A fitted model's guesses for possibly hypothetical materials.

1. CuPtZr$_{6}$ (space group Pm-3, No. 200): ML-r²SCAN D(E$_{F}$) 1.18 per eV per atom
2. SrAg2 (space group P6/mmm), neutral Ag vacancy, Ag-rich: ML-r²SCAN unrelaxed E$_{form}$ 0.72 eV
3. amorphous Sb18Si73S9: ML-r²SCAN+rVV10 (remark: a learned potential made the glass) average bond length 2.449 angstrom
4. AlSn (space group Cmc2$_{1}$, No. 36): ML-r²SCAN energy of the lowest plasmon mode 14.2 eV
5. cesium tetrafluoromanganate(II) (space group I4/mmm, No. 139): ML-r²SCAN+U ΔE to next VB (same spin) 0.073 eV
6. LiO$_{12}$Rb$_{2}$Sb$_{3}$ (space group R-3m, No. 166): ML-r²SCAN effective mass of electrons in the (001) plane 3.3 mₑ
7. Ag$_{5}$Ca$_{2}$Ti$_{5}$ (space group Pmmm, No. 47): ML-r²SCAN −Re(ε)/Im(ε) at a wavelength of 633 nm 0.26
8. Cmcm SrSn(111) deposited on Fm-3m TiN(100): ML-r²SCAN+rVV10 work function of SrSn minus that of TiN 0.62 eV